Machine-learning estimates, not calculations

| Crystal | Method | Work per unit area to separate the interface into two free surfaces [J/m²] |
|---|---|---|
| Pna2_1 CdP2(100)/Cm AlGa3N4(010) [wurtzite (11-20)] | ML-predicted r2SCAN+rVV10 | 1.05 |